Surrogate-model predictions

Q: What does ML-estimated HSE give for the complex formed by Hf incorporated on the Al sublattice and Ca incorporated on the Al sublattice (Hf_{Al}–Ca_{Al}) in theta-alumina (remark: shallow levels aren't counted)?
A: The trap level E_t − E_v (+/0) is 0.49 eV.

Task: estimate the ML-estimated HSE result for Ga on O's site next to Zr on Ce's site in ceria (CeO2) [Fm-3m] (remark: shallow levels aren't counted).
Answer: trap level E_t − E_v (3+/+) 2.18 eV